Surrogate-model predictions

Crystal  Symmetry  System  Functional  Remark  Result
α-Al2O3  -  C on O's site next to a vacancy of Al  ML-predicted HSE06  shallow levels aren't counted  -3/-4 level relative to the VBM 5.44 eV
zinc-blende GaP  F-43m  single P vacancy paired with B at a site normally held by Ga at nearest-neighbour distance  estimated HSE06  -  binding energy (positive if they attract) (B_Ga(0) + v_P(-3) → B_Ga–v_P(-3)) -0.21 eV
monoclinic HfO2  -  complex of Ca at a Hf site and interstitial C  ML-HSE06  shallow levels aren't counted  transition level below conduction band (-1/-2) 2.07 eV
wurtzite GaN  P63mc  Hf on Ga's site next to Li on Ga's site  ML-HSE06  -  binding energy of the neutral pair 3.36 eV